Estimates only: a machine-learned model predicted what each named method would give, and no value below is a calculation or measurement. Some random noise has been added.

Turning to an extra niobium atom between lattice sites trapped by a vacant site bordered by four B in substitutional positions in diamond-cubic Ge (Fd-3m), the ML-estimated hybrid DFT (HSE06) trapping energy (energy released when the neutral cluster binds one more neutral interstitial) amounts to 4.5 eV.
Within the ML-estimated hybrid DFT (HSE06) approximation, the E<sub>bind</sub> (positive if bound) for neutral pair from neutral constituents for the Br<sub>Ge</sub>–Zr<sub>i</sub> complex in α-germanium takes the value about 2.39 eV.
What does ML-estimated hybrid DFT (HSE06) give for the E_bind (energy cost of separating the pair) for neutral pair from neutral constituents of a Zn–Li defect pair (Zn_Si–Li_i) in silicon-I? 1.8 eV.
Within the ML-estimated hybrid DFT (HSE06) approximation, the binding energy (positive if they attract) (between neutral defects) for vanadium on the Ge site complexed with S on the Ge site in zincblende GeSi (ordered alloy structure) takes the value about 0.7 eV.
In the case of Si-I containing palladium at an interstitial site attached to a vacancy whose nearest neighbours include four N, the incremental binding energy (separate cluster and interstitial minus the combined complex, all neutral) from ML-estimated hybrid DFT (HSE06) is 0.6 eV.
Property: pair binding energy (neutral defects, positive if bound); system: the fluorine-sodium pair (F_Ge–Na_i) in Ge; ML-estimated hybrid DFT (HSE06) value: 1.4 eV.
Estimated interstitial trapping energy (energy before capture minus energy after, neutral charge states throughout) for the Al_i defect added to the GeV complex in silicon-I (ML-estimated hybrid DFT (HSE06)): 6.1 eV.
Estimated Eb (neutral pair from neutral constituents, energy cost of separating the pair) for a pair made of substitutional Cr and substitutional Se in diamond-cubic Ge (ML-estimated hybrid DFT (HSE06)): 1.85 eV.
The table lists the ML-estimated hybrid DFT (HSE06) cluster binding energy (isolated neutral vacancy and dopants minus the neutral cluster) for a vacancy whose nearest neighbours include two C and two Sn in Si as 2.53 eV.
The table lists the ML-estimated hybrid DFT (HSE06) attachment energy (one extra neutral interstitial joining a neutral cluster, positive if bound) for the defect in diamond-cubic Ge (Fd-3m) made by adding a single zirconium interstitial to a vacancy with one B on neighbouring lattice sites as 4.2 eV.
According to ML-estimated hybrid DFT (HSE06), the Eb (positive if bound) for neutral pair from neutral constituents for a defect pair of a substitutional tungsten impurity at the germanium site and the lithium interstitial in zinc-blende GeSi (ordered alloy) equals about 1.2 eV.
The entry for palladium at an interstitial site added to a dopant-vacancy complex of composition SnV in diamond cubic Si (Fd-3m) records the ML-estimated hybrid DFT (HSE06) trapping energy (energy released when the neutral cluster binds one more neutral interstitial) as 3.1 eV.
The E_bind (positive means attraction) for neutral defects that ML-estimated hybrid DFT (HSE06) assigns to a C–Ru defect pair (C_Ge–Ruᵢ) in zinc-blende Si₀.₅Ge₀.₅ (F4̄3m, modeled as an ordered alloy) is 0.7 eV.
With exchange and correlation described by ML-estimated hybrid DFT (HSE06), the binding energy (positive if they attract) (between neutral defects) for the magnesium–palladium complex (Mg_Si–Pd_Si) in zinc-blende SiGe (compositionally ordered alloy) is about 0.0 eV.
For reference, the ML-estimated hybrid DFT (HSE06) pairing energy (> 0 is attractive) for neutral defects for vanadium on Si's site next to interstitial Nb in zinc-blende SiGe (F-43m, an ordered alloy) is 1.8 eV.
